La on InAs(001) by ML-r2SCAN meta-GGA -> interfacial energy -3.88 J/m²
Ti₅Ge₃ on an InAlP₂(110) substrate by ML-r2SCAN meta-GGA -> interfacial energy 0.31 J/m²
Pt₂Ge on a SiGe(100) substrate by ML-r2SCAN meta-GGA -> interfacial energy -0.21 J/m²
Mo₃S₄ on a Cd₂SeTe(001) substrate by ML-r2SCAN meta-GGA -> interfacial energy 0.54 J/m²
HfSi₂ on a 4H-SiC(000-1) substrate by ML-r2SCAN meta-GGA -> interfacial energy 1.71 J/m²
La on an InP(110) substrate by ML-r2SCAN meta-GGA -> interfacial energy -3.82 J/m²
Ca2In on β-Ga2O3(-201) by ML-r2SCAN meta-GGA -> interfacial energy -3.95 J/m²
MoSi₂ on a CdSe(10-10) substrate by ML-r2SCAN meta-GGA -> interfacial energy 1.89 J/m²
Ca₅Ag₃ on a Si(100) substrate by ML-r2SCAN meta-GGA -> interfacial energy -0.15 J/m²
Zr₂Cu on a ZnO(10-10) substrate by ML-r2SCAN meta-GGA -> interfacial energy -3.79 J/m²
Nb₄N₅ on a β-Ga₂O₃(100) substrate by ML-r2SCAN meta-GGA -> interfacial energy 0.44 J/m²
RhIn on a Si(111) substrate by ML-r2SCAN meta-GGA -> interfacial energy -0.11 J/m²
YB₁₂ on a diamond(110) substrate by ML-r2SCAN meta-GGA -> interfacial energy 3.53 J/m²
La₅Si₃ on a SiGe(110) substrate by ML-r2SCAN meta-GGA -> interfacial energy -0.19 J/m²
PtTe2 on CdS(10-10) by ML-r2SCAN meta-GGA -> interfacial energy 0.60 J/m²
ScNi2Ga on ZnSe(001) by ML-r2SCAN meta-GGA -> interfacial energy -0.38 J/m²